Properties predicted by machine learning for known or invented materials (not first-principles results)

ML-r²SCAN gives orthorhombic VCaCsO₄ (Cmcm) a hole effective mass of 3.3 mₑ. ML-r²SCAN predicts that tetragonal BiMgRb(102) (I4̄2d) has an E_surf of 0.32 J/m2. ML-r²SCAN+rVV10 predicts that Zr₂N₂S(0001) deposited on InP(100) (remark: this method failed a lab check) has a work of separation of 1.04 J/m2. ML-r²SCAN with hybrid band edges predicts that the interface between amorphous Ca₀.₈Nb₀.₂O₁.₃ and 4H-SiC (remark: a learned potential made the glass; this method failed a lab check) has an electron barrier height of -0.46 eV. ML-r²SCAN predicts that Pd/Mg site exchange in orthorhombic ZnPd₅Mg₂ (Pbam) (charge: 0) has a swap energy ΔE_swap for two nearby atoms of 1.32 eV. ML-r²SCAN predicts that trigonal Al₃ZnNb₂(101̄2) (P312) has a workfunction of 4.29 eV. ML-r²SCAN with HSE06 band edges predicts that Ge on Ca's site in NaCa2VGe2O9 (Pm) (in the growth that favours it most) (remark: further charges may be stable) has a defect formation enthalpy with the Fermi energy at midgap of 0.89 eV. ML-HSE06 on a learned potential's paths predicts that migration of the calcium interstitial in tetragonal MoCaO₄ (I4₁/a) (ion charge: 2, path: the easiest) has an activation energy for migration of 0.47 eV.